Within ML-r2SCAN+rVV10, Rh(111) on YB2(10−11) (aluminium diboride structure) (remark: this method failed a lab check) is found to have an interface separation energy of 4.08 J/m².